Estimates, from a fitted model

For each compound: ML-estimated fundamental gap [electronvolts]; ML-estimated hardness [GPa]
Zr₂Ga₂O₇: 4.83 14.8
orthorhombic Ba₂InBiO₅ (space group Cmc2₁, orthorhombic): 2.94 4.30
CaAs₁.₇₅V₀.₂₅O₆: 3.41 5.2
rhodium bromide (RhBr₃): 1.50 1.71
hexagonal Zn₀.₆₂Mg₀.₃₈Se (space group P6₃mc, hexagonal): 3.25 1.57
Cl₄Hg₃O₂Zn: 2.79 0.88
K₃SbTe₂.₉₅Se₀.₀₅: 1.58 0.72
RbMgAsSe₃: 1.91 1.18
CaBa(SO₄)₂: 8.27 2.01
NaFeAs₂O₇: 2.42 5.3
SrP6O11: 6.30 5.2
HgSnSe2 (space group P21/c): 0.94 0.83
Cu0.5Mn1.5TiO4: 1.96 7.6
tetragonal Cs(KS)₂ (space group I4₁/amd, tetragonal): 2.40 0.67
Sm₀.₆₉Ho₂.₃₁TaO₇: 4.43 9.4
Rb₂TeFe₄O₉: 2.06 4.51